ML estimates

the interface of β-Al0.75In0.5Ga0.75O3 with β-Ga2O3 grown on β-Al1.5Ga0.5O3(−201) was studied in an ML model of a dielectric-dependent hybrid with spin–orbit coupling (remark: this method failed a lab check), where its valence band step from β-Ga2O3 to β-Al0.75In0.5Ga0.75O3 equals 0.37 eV.
the interface of PbTi0.5Sn0.5O3 with Sr0.5Ca0.5Sn0.75Ge0.25O3 grown on Ba0.5Pb0.5Sn0.5Ti0.5O3(001) was studied in an ML model of a dielectric-dependent hybrid with spin–orbit coupling (remark: this method failed a lab check), where its valence band step from Sr0.5Ca0.5Sn0.75Ge0.25O3 to PbSn0.5Ti0.5O3 equals 1.26 eV.
LaLuO3/KTa0.25Sb0.75O3 on La0.5Bi0.5InO3(001) was studied in an ML model of a dielectric-dependent hybrid with spin–orbit coupling (remark: this method failed a lab check), where its valence band step from KTa0.25Sb0.75O3 to LaLuO3 equals 0.64 eV.
the interface of PbSnO3 with KNbO3 grown on La0.5Bi0.5LuO3(001) was studied in an ML model of a dielectric-dependent hybrid with spin–orbit coupling (remark: this method failed a lab check), where its valence band step from KNbO3 to PbSnO3 equals 0.18 eV.
Within an ML model of a dielectric-dependent hybrid with spin–orbit coupling, the interface of KSb0.25Nb0.75O3 with LaSc0.5Al0.5O3 grown on PbTiO3(001) (remark: this method failed a lab check) is found to have a valence band step from LaAl0.5Sc0.5O3 to KNb0.75Sb0.25O3 of -0.21 eV.
Within an ML model of a dielectric-dependent hybrid with spin–orbit coupling, the interface of Ba0.5Pb0.5Hf0.25Ge0.75O3 with KTaO3 grown on PrScO3(001) (remark: this method failed a lab check) is found to have a valence band step from KTaO3 to Ba0.5Pb0.5Hf0.25Ge0.75O3 of 0.51 eV.
the interface of CaHfO3 with Na0.5K0.5NbO3 grown on La0.5Y0.5Al0.25Lu0.75O3(001) was studied in an ML model of a dielectric-dependent hybrid with spin–orbit coupling (remark: this method failed a lab check), where its valence band step from K0.5Na0.5NbO3 to CaHfO3 equals -0.54 eV.
Within an ML model of a dielectric-dependent hybrid with spin–orbit coupling, the interface of Sr0.5Ba0.5HfO3 with Sr0.5Ba0.5ZrO3 grown on CaSnO3(001) (remark: this method failed a lab check) is found to have a valence band step from Ba0.5Sr0.5ZrO3 to Ba0.5Sr0.5HfO3 of 0.03 eV.
Within an ML model of a dielectric-dependent hybrid with spin–orbit coupling, BaHf0.75Ti0.25O3/KNbO3 on Sr0.5Pb0.5ZrO3(001) (remark: this method failed a lab check) is found to have a valence band step from KNbO3 to BaHf0.75Ti0.25O3 of -0.43 eV.
Within an ML model of a dielectric-dependent hybrid with spin–orbit coupling, the interface of KSbO3 with K0.5Ag0.5Sb0.5Nb0.5O3 grown on LSAT(001) (remark: this method failed a lab check) is found to have a valence band step from K0.5Ag0.5Sb0.5Nb0.5O3 to KSbO3 of -0.65 eV.
the interface of Pb0.5Sr0.5ZrO3 with CaTi0.25Zr0.75O3 grown on SrHf0.25Ti0.75O3(001) was studied in an ML model of a dielectric-dependent hybrid with spin–orbit coupling (remark: this method failed a lab check), where its valence band step from CaZr0.75Ti0.25O3 to Sr0.5Pb0.5ZrO3 equals 1.30 eV.
Within an ML model of a dielectric-dependent hybrid with spin–orbit coupling, the interface of β-Ga2O3 with β-Ga1.5In0.5O3 grown on β-Al0.25In0.5Ga1.25O3(010) (remark: this method failed a lab check) is found to have a valence band step from β-In0.5Ga1.5O3 to β-Ga2O3 of 0.03 eV.